Estimates for ideal, clean interfaces

At the ML-predicted r²SCAN+rVV10 level, I4/mcm Ni2B(110) on Fm-3m AgBr(111) (remark: this method failed a lab check: work of separation) shows a work of separation W_sep of 1.7 J/m².
According to ML-predicted r²SCAN+rVV10, I41/amd TiO2(112) on P-31m CaSb2O6(10-12) has a work of separation W_sep of 1.3 J/m².
At the ML-predicted r²SCAN+rVV10 level, Ni3B(010) grown on TaO2(100) shows a work of separation W_sep of 2.4 J/m².
According to ML-predicted r²SCAN+rVV10, Nb3Se4(10-10) grown on Pd3Sn(110) has a work of separation W_sep of 1.8 J/m².
According to ML-predicted r²SCAN+rVV10, BeSe(110) grown on Ba2In2O5(100) has a work of separation W_sep of 1.4 J/m².
According to ML-predicted r²SCAN+rVV10, Al(100) grown on MgB2(10-11) has a work of separation W_sep of 2.2 J/m².
At the ML-predicted r²SCAN+rVV10 level, YCu5(0001) grown on Er(0001) shows a work of separation W_sep of 3.2 J/m².
At the ML-predicted r²SCAN+rVV10 level, the Mo5Si3(101)–Ti(0001) interface (remark: this method has passed no lab check, and failed one on pairs that react) shows a work of separation W_sep of 4.9 J/m².
According to ML-predicted r²SCAN+rVV10, LaH2(110) grown on LuPd(100) has a work of separation W_sep of 1.8 J/m².
At the ML-predicted r²SCAN+rVV10 level, IrGe4(10-10) grown on TaNi2(001) shows a work of separation W_sep of 3.3 J/m².
According to ML-predicted r²SCAN+rVV10, FeNi3(111) grown on Mo5Si3(110) has a work of separation W_sep of 4.2 J/m².
According to ML-predicted r²SCAN+rVV10, LaPb3(100) grown on PtS(001) (remark: this method failed a lab check: work of separation) has a work of separation W_sep of 1.6 J/m².